compound & theory & contact potential difference (CPD) [eV] \\
\hline
TaNi2 (001)/Er (0001) stack & ML-r2SCAN+rVV10 & 1.74 \\
FeNi3 (111)/Hf2Si (001) stack & ML-r2SCAN+rVV10 & 0.69 \\
NbRu (110)/RuAl (110) stack & ML-r2SCAN+rVV10 & -0.33 \\
ScSi (111)/FeSn2 (101) stack & ML-r2SCAN+rVV10 & -0.11 \\
Sn (100)/TaSi2 (10-10) stack & ML-r2SCAN+rVV10 & 0.26 \\
Pm-3m YMg(100) on Fm-3m Fe3Al(111), fit 3 & ML-r2SCAN+rVV10 & -0.80 \\
Ti5Si4 (001)/CuAl (001) stack & ML-r2SCAN+rVV10 & -0.49 \\
P6/mmm TaB2(10-11) on Fm-3m Co2MnSn(111) & ML-r2SCAN+rVV10 & 0.40 \\